Machine-learning estimates for known or invented materials (not simulated directly):

We ran ML-r²SCAN+rVV10 with HSE06 band edges on fcc palladium(111) on top of tetragonal tin dioxide (100), lattice match 2 (remark: this method failed a lab check) and found that its electron barrier height is 0.17 eV.
When hexagonal titanium diboride (0001) on top of hexagonal InGaO3(0001) is calculated with ML-r²SCAN+rVV10 with HSE06 band edges (remark: this method failed a lab check), the electron barrier height is -0.28 eV.
When cubic trimolybdenum silicide (111) on top of tetragonal Ga2AsP(112) [zincblende (110)] is calculated with ML-r²SCAN+rVV10 with HSE06 band edges (remark: this method failed a lab check), the electron barrier height is 1.05 eV.
When rutile ruthenium dioxide (100) on top of tin nitride (10-10) [P6_3/m], lattice match 2 is calculated with ML-r²SCAN+rVV10 with HSE06 band edges (remark: this method failed a lab check), the electron barrier height is 0.48 eV.
We ran ML-r²SCAN+rVV10 with HSE06 band edges on fcc platinum(111) on top of cubic magnesium selenide (100) (remark: this method failed a lab check) and found that its electron barrier height is 0.78 eV.
We ran ML-r²SCAN+rVV10 with HSE06 band edges on P42/mnm CrO2(101) on P2/c ScNbO4(010) (remark: this method failed a lab check) and found that its electron barrier height is 2.92 eV.
When Fm-3m Co2MnGa(100) on F-43m BeTe(110) is calculated with ML-r²SCAN+rVV10 with HSE06 band edges (remark: this method failed a lab check), the electron barrier height is 1.32 eV.
When P21/m NbSe3(001) on F-43m BeTe(110) is calculated with ML-r²SCAN+rVV10 with HSE06 band edges (remark: this method failed a lab check), the electron barrier height is 1.76 eV.
We ran ML-r²SCAN+rVV10 with HSE06 band edges on Fm-3m Cu(111) on P-421m BaTe3(001) (remark: this method failed a lab check) and found that its electron barrier height is 0.30 eV.
When bcc niobium(100) on top of orthorhombic distrontium silicide (100) is calculated with ML-r²SCAN+rVV10 with HSE06 band edges (remark: this method failed a lab check), the electron barrier height is 0.03 eV.
When tetragonal CuMnAs(001) on top of cubic SiC2N4(100) is calculated with ML-r²SCAN+rVV10 with HSE06 band edges (remark: this method failed a lab check), the electron barrier height is 3.12 eV.
We ran ML-r²SCAN+rVV10 with HSE06 band edges on face-centered cubic silver(111) on top of rhombohedral sodium lutetium sulfide (10-14), lattice match 3 (remark: this method failed a lab check) and found that its electron barrier height is 0.92 eV.